Approximate values from a learned model for real and hypothetical materials (not simulated directly):

ML-r²SCAN with spin–orbit coupling gives B19H15NO3S in P-1 a valence spin splitting coefficient α of 0.0000 eV Å.